Surrogate-model predictions

estimated r2SCAN+rVV10 run on P63/mmc MoSe2(0001) on P63/mmc Al5C3N(0001) finished: work of separation per unit area = 0.6 J m⁻²
estimated r2SCAN+rVV10 run on Ru(0001)/TaN-terminated Ta2N(10−11) interface (remark: this method has passed no lab check, and failed one on pairs that react) finished: interface separation energy = 3.7 J m⁻²
estimated r2SCAN+rVV10 run on cubic LuMg(110)/hexagonal LaCu2(0001) interface finished: work of separation per unit area = 2.8 J m⁻²
estimated r2SCAN+rVV10 run on P212121 Ag2GeO3(001) on P21/m TiS3(10-1) finished: work of separation per unit area = 0.9 J m⁻²
estimated r2SCAN+rVV10 run on Pnma PtSi(100) on Pnma Sb2S3(100) (remark: this method failed a lab check: work of separation) finished: work of separation per unit area = 1 J m⁻²
estimated r2SCAN+rVV10 run on Mo(110)/PdCoO2(01−12) interface (remark: this method has passed no lab check, and failed one on pairs that react) finished: interface separation energy = 3.6 J m⁻²
estimated r2SCAN+rVV10 run on trigonal HfSe2(0001)/orthorhombic K2Se3(110) interface finished: work of separation per unit area = 0.3 J m⁻²
estimated r2SCAN+rVV10 run on F-43m SiGe(110) on P-43m Cu3NbSe4(110) finished: work of separation per unit area = 1.1 J m⁻²
estimated r2SCAN+rVV10 run on orthorhombic Ni2Ge(100)/monoclinic Ca3V2O8(100) interface (remark: this method failed a lab check: work of separation) finished: work of separation per unit area = 1 J m⁻²
estimated r2SCAN+rVV10 run on C2/m Ni3Sn4(001) on I4/mmm Ba2ZrO4(001) (remark: this method failed a lab check: work of separation) finished: work of separation per unit area = 0.8 J m⁻²
estimated r2SCAN+rVV10 run on P63/mcm Zr5Al3C(10-11) on I4/mmm ZrH2(112) finished: work of separation per unit area = 2.4 J m⁻²
estimated r2SCAN+rVV10 run on cubic ErAuSn(110)/tetragonal AlGaAs2(112) [zincblende (110)] interface finished: work of separation per unit area = 1.5 J m⁻²